Estimates from a network trained on simulations for materials that may not exist (not calculations)

amorphous antimony-tellurium (68 at.% Sb and 32 at.% Te) / ML-r2SCAN+rVV10 (remark: a learned potential made the glass) / mass density: 6.08 g/cc
Ag3Sb/ZnO(0001) interface / ML-r²SCAN / interface energy: 0.93 J m⁻²
ScAl3Bi4Te3SeCl16 in I-4 / ML-r2SCAN+rVV10 / effective hole mass: 8.1 mₑ
rhombohedral CaLaRh in R-3m, No. 166, (0001) facet / an ML model of the study of adsorption in HSE06 (starting from r2SCAN's structures) / E_ads of OH (HSE06): -1.92 eV
Tl2Cr3Se6 in C2/m, neutral Se vacancy, Se-rich / ML-r²SCAN / formation energy E_f: 1.60 eV
orthorhombic La6CSe5 in Pnnm, No. 58 / ML-r²SCAN / ρ(300 K): 50 μΩ cm
HfGePd in Cmcm, (023) surface / ML-r²SCAN / E_surf: 1.60 J m⁻²
KTaxNb1−xO3 (x = 0.25)/Ba0.5Sr0.5Zr0.25Sn0.75O3 heterojunction, coherently strained to (001)-oriented NdScO3 / an ML model of a dielectric-dependent hybrid + spin-orbit coupling (remark: this method failed a lab check) / VBM of KTa0.25Nb0.75O3 relative to Ba0.5Sr0.5Zr0.25Sn0.75O3: 0.61 eV